# Values estimated by a neural network for materials that may not exist

* trigonal Y2N in P-3m1, trigonal: ML-r2SCAN+rVV10 lowest plasmon energy 12.2 eV